Machine-learning estimates, not calculations

- AgBr (100) grown on FeSe2 (101): estimated r2SCAN+rVV10 work of interfacial separation 0.81 J/m²
- interface between Al3Sc (111) and AlF3 (10−10): estimated r2SCAN+rVV10 (remark: this method failed a lab check: a work of adhesion's change between two substrates) work of separation (WoS) 0.83 J/m²
- NbFeSb (110) grown on NaInSe2 (10-14): estimated r2SCAN+rVV10 work of interfacial separation 1.43 J/m²
- Y4C5 (010) grown on hexagonal Si3N4 (0001): estimated r2SCAN+rVV10 (remark: this method failed a lab check: work of separation) work of interfacial separation 3.95 J/m²